Predictions of a model fitted to DFT for known or invented materials:

With ML-r²SCAN+rVV10, we obtain for K2LiSe2I (space group P63/mmc) a formation enthalpy of -1.26 eV atom⁻¹.

Calculations on SrLa3Al2Ir2O12 (space group R-3) with ML-r²SCAN yield a formation enthalpy of -2.81 eV atom⁻¹.

Calculations on OsSi2P4 (space group P21) with ML-r²SCAN yield a formation enthalpy of -0.37 eV atom⁻¹.

Calculations on CaHg3Cd8Te12 (space group P1) with ML-HSEsol yield a formation enthalpy of -0.53 eV atom⁻¹.

With ML-r²SCAN+rVV10, we obtain for thorium oxycarbonate (space group Pmma) a formation enthalpy of -2.81 eV atom⁻¹.

With ML-r²SCAN+rVV10, we obtain for Sn2SiSe4 (space group Cm) a formation enthalpy of -0.41 eV atom⁻¹.

Calculations on Sr4In11Ag9MoPt2 (space group P4/nmm) with ML-r²SCAN yield a formation enthalpy of -0.33 eV atom⁻¹.

Calculations on Li2MgFeO4 (space group Pmn21) with ML-r²SCAN+U yield a formation enthalpy of -2.06 eV atom⁻¹.